Estimates, from a fitted model

# ML-estimated room-temperature thermal conductivity [W/(cm K)]
Bi2Si2O7 | 0.0225
Ti(BrO3)4 | 0.0166
Bi4Ni3O3 | 0.141
Sc0.42Yb1.58Si2O7 | 0.0388
BNO4 (I-4, no. 82) | 0.073
Mg0.974Pd0.026 | 1.05
MgTiMn0.3Cd0.7O4 | 0.0296
CrS3Si | 0.0278
Al0.42Ga0.58As (F-43m, no. 216) | 0.150
BaZnBiTe3F | 0.0052
CoMnRh2 | 0.488
LaK3CoSnSe6 | 0.0070
TbNiIn | 0.128
DyGe10Pt2 | 0.089
Sr4YB3O10 | 0.0160
CdBiPO5 | 0.0161
RbDyTe2 | 0.0154
Y2TiO5 | 0.0487
Li0.2Ag0.8AlSe2 | 0.0068
ScTiGaO5 | 0.051
Sc2PdGe2 | 0.136
Zn0.9Mg0.1Se | 0.053
Ca2Pt2Ag | 0.492
Sm3Cr5O12 | 0.0465
ZnIn2HgTe5 | 0.0093
Cs3Dy2I6F3 | 0.0055
Mg2Ge0.1Si0.9 | 0.0471
Eu3InSb3 | 0.0106
ScRuSb | 0.141
Na1.6Ag0.4PO3F | 0.0106
Ba2ZnP2 | 0.0128
Sn5Se6 | 0.0169